# ML estimates for materials that may not exist (not simulated directly)

We ran ML-r²SCAN on WNb$_{2}$Se$_{4}$S$_{2}$ in P3m1, #156 and found that its formation energy from the elements is -0.92 eV atom⁻¹.

When Rh$_{2}$Pt$_{2}$Ru$_{5}$Pd$_{2}$Co in P4mm, #99 is calculated with ML-r²SCAN, the formation energy from the elements is 0.01 eV atom⁻¹.